CaLa6O10 (No. 14) by ML-r2SCAN -> predicted change in the smallest direct energy gap per unit volumetric strain 0.56 eV
Ge3TeS2 (No. 156) by ML-r²SCAN+rVV10 -> predicted change in the smallest direct energy gap per unit volumetric strain 1.87 eV
MgMn2Cd7S4O7 (No. 57) by ML-r2SCAN -> predicted change in the smallest direct energy gap per unit volumetric strain -1.65 eV
MoO2(SeO3) (No. 2) by ML-r²SCAN+rVV10 -> predicted change in the smallest direct energy gap per unit volumetric strain 2.32 eV
Mg3Te2Se (Cc) by ML-r²SCAN+rVV10 -> predicted change in the smallest direct energy gap per unit volumetric strain -4.42 eV
GaPOS3 (No. 1) by ML-r2SCAN -> predicted change in the smallest direct energy gap per unit volumetric strain 0.19 eV
Rb2FeInTe4 (No. 121) by ML-r2SCAN -> predicted change in the smallest direct energy gap per unit volumetric strain 0.68 eV
Ca2GdNbO6 (No. 15) by ML-r2SCAN -> predicted change in the smallest direct energy gap per unit volumetric strain -1.38 eV
Al2SeS (No. 160) by ML-r²SCAN+rVV10 -> predicted change in the smallest direct energy gap per unit volumetric strain 2.06 eV
NiAsO3F (No. 2) by ML-r2SCAN -> predicted change in the smallest direct energy gap per unit volumetric strain -2.07 eV
AgBF4 (P21/c) by ML-r2SCAN -> predicted change in the smallest direct energy gap per unit volumetric strain 0.13 eV
Ga2MoO5 (No. 12) by ML-r2SCAN -> predicted change in the smallest direct energy gap per unit volumetric strain 0.12 eV
SeTaF6 (No. 187) by ML-r²SCAN+U -> predicted change in the smallest direct energy gap per unit volumetric strain 0.03 eV
RbGeO(PO4)Cl (P4/nmm) by ML-r²SCAN+U -> predicted change in the smallest direct energy gap per unit volumetric strain -0.52 eV
KBrO3 (No. 161) by ML-r2SCAN -> predicted change in the smallest direct energy gap per unit volumetric strain 2.30 eV
Ba4Al2Te2S5 (P4/mbm) by ML-r²SCAN+rVV10 -> predicted change in the smallest direct energy gap per unit volumetric strain 0.87 eV
CsHg2Cl5 (I4/mcm) by ML-r²SCAN+rVV10 -> predicted change in the smallest direct energy gap per unit volumetric strain 0.94 eV
NdSmCd3Sb4Te12 (No. 1) by ML-r2SCAN (remark: 4f levels left out) -> predicted change in the smallest direct energy gap per unit volumetric strain 0.57 eV
K3Ta3GeCO13 (No. 148) by ML-r2SCAN -> predicted change in the smallest direct energy gap per unit volumetric strain -2.73 eV
Na2Cu3Sb2P4O18 (No. 62) by ML-r²SCAN+U -> predicted change in the smallest direct energy gap per unit volumetric strain 0.03 eV
CaMoRuO6 (No. 163) by ML-r2SCAN -> predicted change in the smallest direct energy gap per unit volumetric strain 0.43 eV
Sr2BiScO6 (No. 160) by ML-r2SCAN -> predicted change in the smallest direct energy gap per unit volumetric strain -7.17 eV
C11H12FIN4O3 (No. 1) by ML-r²SCAN+rVV10 -> predicted change in the smallest direct energy gap per unit volumetric strain 1.18 eV
RbRh(SeO4)2 (C2/m) by ML-r2SCAN -> predicted change in the smallest direct energy gap per unit volumetric strain -0.98 eV